{"compound": "Cd7BeTe8", "space_group": "#216", "system": "Te antisite on the Cd site (TeCd)", "method": "ML-r2SCAN+rVV10 with HSE06 band edges", "remark": "further charges may be stable", "transition level above valence band (+1/0) [eV]": 0.42}
{"compound": "Zn2SrBaO2Se2", "space_group": "#156", "system": "Al replacing Zn (AlZn)", "method": "ML-r2SCAN with HSE06 band edges", "remark": "further charges may be stable", "transition level above valence band (+1/0) [eV]": 3.09}
{"compound": "orthorhombic potassium calcium fluoride", "space_group": "#62", "system": "Se replacing F (SeF)", "method": "ML-r2SCAN with HSE06 band edges", "remark": "further charges may be stable", "transition level above valence band (+1/0) [eV]": 3.54}
{"compound": "ZrCaN2", "space_group": "#141", "system": "H in an interstitial position (H_i)", "method": "ML-r2SCAN with HSE06 band edges", "remark": "further charges may be stable", "transition level above valence band (+1/0) [eV]": 1.22}
{"compound": "B1 aluminum nitride", "system": "Cr replacing Al (CrAl)", "method": "ML-r2SCAN with HSE06 band edges", "remark": "further charges may be stable", "transition level above valence band (+1/0) [eV]": 1.01}
{"compound": "Cd2InPN4", "space_group": "Pmn21", "system": "In on N's site", "method": "ML-HSE06", "remark": "further charges may be stable", "transition level above valence band (+1/0) [eV]": 1.68}
{"compound": "lithium hexatitanate", "space_group": "#12", "system": "H in an interstitial position (H_i)", "method": "ML-DD-RSH-CAM", "remark": "further charges may be stable", "transition level above valence band (+1/0) [eV]": 4.56}
{"compound": "V4Ta2Sr4Ra2O21", "space_group": "#2", "system": "vanadium antisite on the Sr site", "method": "ML-DD-RSH-CAM", "remark": "further charges may be stable", "transition level above valence band (+1/0) [eV]": 4.11}
{"compound": "CaLu2O4", "space_group": "Pnma", "system": "O vacancy", "method": "ML-HSE06", "remark": "further charges may be stable", "transition level above valence band (+1/0) [eV]": 4.08}
{"compound": "KWO2F3", "space_group": "Imma", "system": "F vacancy", "method": "ML-DD-RSH-CAM", "remark": "further charges may be stable", "transition level above valence band (+1/0) [eV]": 6.04}
{"compound": "Ti4Be2O9F2", "space_group": "#12", "system": "F antisite on the O site (FO)", "method": "ML-DD-RSH-CAM", "remark": "further charges may be stable", "transition level above valence band (+1/0) [eV]": 4.40}
{"compound": "MgLi2Br4", "space_group": "#65", "system": "Co replacing Mg (CoMg)", "method": "ML-DD-RSH-CAM", "remark": "further charges may be stable", "transition level above valence band (+1/0) [eV]": 1.60}